Calculated results with some random noise added

## YOF in R-3m, Sn migration by the vacancy mechanism, rhombohedral, on Y's site, paired with a vacancy of Y, charge -2
approximate r²SCAN results
migration barrier (within the (0 0 1) plane): 3.07 eV

## bulk 2H-molybdenum(IV) sulfide, Si_i diffusion, neutral
approximate HSE06 results
migration barrier (within the (0 0 1) plane): 0.17 eV

## fluorite-type calcium difluoride, N_i diffusion, +1 charge state, unpaired electrons: 2
approximate r²SCAN results
migration barrier (in all three dimensions): 0.64 eV

## SnO2 in P42/mnm, Zr migration by the interstitial mechanism, rutile, charge +4
approximate r²SCAN results
migration barrier (along [0 0 1]): 1.12 eV

## WS2 in P63/mmc, B migration by the interstitial mechanism, bulk 2H, charge -1
approximate r²SCAN results
migration barrier (within the (0 0 1) plane): 1.89 eV

## zinc telluride, Fe_i diffusion, neutral, unpaired electrons: 2
approximate r²SCAN results
remark: The search reached its limit of time before it had tried every likely hop, so a lower path is likelier than usual; By HSE06's final energies the form with 4 unpaired electrons is 0.06 eV lower, but its own barrier failed a test
migration barrier (in all three dimensions): 0.32 eV

## zincblende zinc(II) sulfide, diffusion of the Cu_Zn-V_Zn complex, -3 charge state
approximate HSE06 results
remark: The guest and the vacancy have formal charges of one sign, so they may repel, and be kept together only by the definition
migration barrier (in all three dimensions): 1.04 eV

## garnet Y3Al5O12, Ar_i diffusion, neutral
approximate r²SCAN results
remark: In r2SCAN a form with the displaced host atom further from the guest, or the host further rearranged, lies up to 0.5 eV below the lowest compact form
migration barrier (in all three dimensions): 0.12 eV

## cadmium(II) telluride, Ti_i diffusion, +2 charge state, unpaired electrons: 2
approximate r²SCAN results
migration barrier (in all three dimensions): 1.54 eV

## gallium(III) arsenide, S_i diffusion, neutral
approximate HSE06 results
migration barrier (in all three dimensions): 0.93 eV

## hexagonal lanthanum(III) oxide, W_i diffusion, +2 charge state
approximate HSE06 results
migration barrier (within the (0 0 1) plane): 1.89 eV

## nickel, B_i diffusion
approximate r²SCAN results
migration barrier (in all three dimensions): 0.99 eV

## MgO in Fm-3m, Pd migration by the interstitial mechanism, rock-salt, charge 0
approximate HSE06 results
migration barrier (in all three dimensions): 0.86 eV

## fluorite-type nickel disilicide, diffusion of the Al_Ni-V_Ni complex
approximate r²SCAN results
remark: In r2SCAN the search met a form with two or more host atoms on other elements' sites, 3.2 eV under the path's top
migration barrier (in all three dimensions): 3.45 eV

## rocksalt zirconium mononitride, diffusion of the Pt_Zr-V_Zr complex
approximate r²SCAN results
migration barrier (in all three dimensions): 3.75 eV

## aluminium arsenide, In_i diffusion, +1 charge state
approximate r²SCAN results
migration barrier (in all three dimensions): 0.77 eV